Machine-learning estimates, not calculations

At the estimated HSE06 level, interstitial Cu next to interstitial O in monoclinic HfO2 shows a pair binding energy at total charge +2 of 0.26 eV.